Learned estimates of DFT results for materials that may not exist (not calculations).

Q: What does ML-r2SCAN give for the (101) face of cesium platinum telluride CsPt₆Te₂ (P4/mmm)?
A: The energy of fluorine adsorption with the regularized-restored SCAN (r²SCAN) functional is -0.3 eV.

Task: estimate the ML-RPBE result for the (10-1) surface of In6B (P1).
Answer: ΔE_H (RPBE) 0.2 eV

Q: What does ML-r2SCAN give for the (101̄4) face of strontium nickel antimonide SrNi₄Sb₂ (R3̄m)?
A: The CO adsorption energy (r2SCAN) is -2.1 eV.

Task: estimate the ML-RPBE result for the (303̄1) face of La-Ga-Bi compound LaGaBi₂ (P6/mmm).
Answer: CO adsorption energy (RPBE) -0.5 eV

Q: What does ML-RPBE give for the (131) face of La-Pt-Ga compound La₃Pt₄Ga₇ (C2/m)?
A: The ΔE_N (RPBE) is -0.4 eV.

Task: estimate the ML-r2SCAN result for the (210) face of Ti-Ta-Nb compound TiTa₂Nb (F4̄3m).
Answer: energy of hydrogen adsorption with the regularized-restored SCAN (r²SCAN) functional -1.1 eV

Task: estimate the ML-RPBE result for the (111) face of CmP (Fm3̄m).
Answer: ΔE_Cl (RPBE) -0.8 eV

Task: estimate the ML-r2SCAN result for the (100) face of P₄O₆Cd (P2₁/c).
Answer: energy of sulfur adsorption with the regularized-restored SCAN (r²SCAN) functional 0.1 eV

Task: estimate the ML-r2SCAN result for the (101) surface of Ta5Zn3 (I4/mcm).
Answer: energy of hydrogen adsorption with the regularized-restored SCAN (r²SCAN) functional -1.2 eV

Task: estimate the ML-RPBE result for the (0001) face of Sr₂CaLa₂MnCu₄ (R3m).
Answer: ΔE_H (RPBE) -0.5 eV

Task: estimate the ML-RPBE result for the (0001) face of Al-Ni compound AlNi₃ (R3̄m).
Answer: OOH adsorption energy (RPBE) 3.3 eV

Task: estimate the ML-RPBE result for the (10-1) surface of NiRu3As4 (Pm).
Answer: OH adsorption energy (RPBE) 0.2 eV

Task: estimate the ML model of the study of adsorption in HSE06 (starting from r2SCAN's structures) result for the (0001) surface of Ta4Nb2W3 (P-3m1).
Answer: E_ads(N) from HSE06 -2.5 eV

Task: estimate the ML model of the study of adsorption in HSE06 (starting from r2SCAN's structures) result for the (001) face of Cr-Fe compound Cr₂Fe₃ (I4/mmm).
Answer: E_ads(Cl) from HSE06 -1.9 eV

Task: estimate the ML-RPBE result for the (011) face of Zr₂Ti₂SeS₇ (P2/c).
Answer: ΔE_H (RPBE) 0.1 eV

Q: What does an ML model of the study of adsorption in HSE06+D4 (starting from r2SCAN's structures) give for the (010) surface of Ta44PdB90 (C2/m)?
A: The adsorption energy ΔE_H calculated with HSE06+D4 is -1.0 eV.

Q: What does ML-r2SCAN give for the (112̄) face of Sn₂As₂Te₅ (P3̄m1)?
A: The energy of oxygen adsorption with the regularized-restored SCAN (r²SCAN) functional is 1.3 eV.

Q: What does ML-RPBE give for the (001) face of Sn₆Tc₄OCr (Cm)?
A: The OH adsorption energy (RPBE) is 0.0 eV.

Q: What does ML-RPBE give for the (110) face of TeGeO₃ (C2/c)?
A: The ΔE_N (RPBE) is 2.3 eV.

Q: What does an ML model of the study of adsorption in HSE06 (starting from r2SCAN's structures) give for the (101̄) face of aluminum vanadium oxide Al₃VO₆ (P2₁/m)?
A: The E_ads(H) from HSE06 is 0.3 eV.

Q: What does ML-RPBE give for the (11-2) surface of AlTi3N5 (Cm)?
A: The ΔE_H (RPBE) is -0.7 eV.

Task: estimate the ML-RPBE result for the (010) face of La₂Ni₂B₁₁W₆ (P1̄).
Answer: CO adsorption energy (RPBE) -1.9 eV

Q: What does ML-r2SCAN give for the (110) face of Ni-Al compound NiAl₂ (I4/mcm)?
A: The energy of hydrogen adsorption with the regularized-restored SCAN (r²SCAN) functional is -0.5 eV.

Q: What does ML-r2SCAN give for the (202̄1) face of yttrium indium oxide YIn₃O₃ (P6/mmm)?
A: The energy of hydrogen adsorption with the regularized-restored SCAN (r²SCAN) functional is -0.1 eV.